Surrogate-model predictions

ML-estimated DFT-HSE06 gives S on N's site next to interstitial Cu in Si2N2O (Cmc21) a binding energy (positive means attraction) for E_F at the VBM of -1.43 eV.
ML-estimated DFT-HSE06 gives a P-on-N substitution next to a Zr-on-Ga substitution in gallium(III) nitride a binding energy (positive means attraction) for P_N^{×} + Zr_Ga^{•} → (P_N-Zr_Ga)^{•} of -0.21 eV.
estimated DFT-HSE06 gives a Ga-on-Al substitution next to a Na-on-La substitution in rhombohedral LAO a binding energy (positive means attraction) for Ga_Al^{×} + Na_La′′ → (Ga_Al-Na_La)′′ of -0.01 eV.
estimated DFT-HSE06 predicts that B on Zn's site next to interstitial Be in zinc-blende ZnSe (F-43m) has a binding energy (positive means attraction) for neutral defects of 1.3 eV.
ML-estimated DFT-HSE06 predicts that a Ga-on-C substitution next to a Sc-on-Si substitution in 4H-silicon carbide has a binding energy (positive means attraction) for neutral defects of 1.26 eV.
surrogate DFT-HSE06 gives a C-on-O substitution next to interstitial Co in bixbyite yttria a binding energy (positive means attraction) for C_O′ + Co_i^{•} → (C_O-Co_i)^{×} of 1.36 eV.
ML-estimated DFT-HSE06 gives an Ag-on-Ga substitution next to a Te-on-As substitution in gallium(III) arsenide a binding energy (positive means attraction) for Ag_Ga′ + Te_As^{•} → (Ag_Ga-Te_As)^{×} of 0.58 eV.
surrogate DFT-HSE06 gives P on Si's site next to Re on Si's site in β-Si3N4 (P63/m) a binding energy (positive means attraction) for P_Si′ + Re_Si′ → (P_Si-Re_Si)′′ of 0.78 eV.